Estimates for ideal, clean interfaces

1. Zr-terminated 211 MAX-type Zr2SnC(0001)/Cu3Au(111) interface: surrogate r2SCAN+rVV10 (remark: this method has passed no lab check, and failed one on pairs that react) ideal work of separation (W_sep) 3.75 J/m^2
2. wurtzite-type BeO(10−10)/Cu(001) interface: surrogate r2SCAN+rVV10 (remark: this method failed a lab check: a work of adhesion's change between two substrates) ideal work of separation (W_sep) 0.74 J/m^2
3. R-3m RbTmS2(10-11) on P42/mnm CoF2(100): surrogate r2SCAN+rVV10 separation work 0.67 J/m^2
4. Fm-3m CoSi2(111) on I4/m Ti4O5(101): surrogate r2SCAN+rVV10 separation work 3.66 J/m^2
5. PbCl2(100)/K2MgH4(001) stack: surrogate r2SCAN+rVV10 separation work 0.22 J/m^2
6. Pt(110)/Nb(111) stack: surrogate r2SCAN+rVV10 separation work 6.42 J/m^2
7. Cu2SnS3(010)/InGaSb2(100) [zincblende (110)] stack: surrogate r2SCAN+rVV10 separation work 0.76 J/m^2
8. P63mc MoN(11-20) on C2/c BiO2(100): surrogate r2SCAN+rVV10 (remark: this method failed a lab check: work of separation) separation work 3.93 J/m^2